crystal & space group & case & method & surface energy σ [J/m2] \\
\hline
monoclinic KTlRe$_{2}$O$_{8}$ & P2$_{1}$ & (1 0 -1) facet & ML-r²SCAN+U & 0.16 \\